Estimated by a model fitted to DFT

crystal, space group, case, functional, remark, result
diamond cubic elemental silicon, Fd-3m, carbon–manganese complex (C_Si–Mn_i), ML-HSE06, shallow levels aren't counted, E(+/0) - E_VBM 0.84 eV
rutile titanium(IV) oxide, -, fluorine–beryllium complex (F_O–Be_i), surrogate HSE06, shallow levels aren't counted, E(3+/+) - E_VBM 3.04 eV
monoclinic hafnium zirconate, Pc, "carbon–manganese complex (C_i–Mn_i), chemically ordered alloy", ML-estimated HSE06, shallow levels aren't counted, E(5+/+) - E_VBM 2.71 eV
m-hafnium(IV) oxide, -, sulfur–yttrium complex (S_O–Y_Hf), ML-HSE06, shallow levels aren't counted, E(5+/3+) - E_VBM 1.23 eV
hexagonal germanium(IV) oxide, -, phosphorus–chromium complex (P_Ge–Cr_i), surrogate HSE06, shallow levels aren't counted, E(0/−) - E_VBM 5.16 eV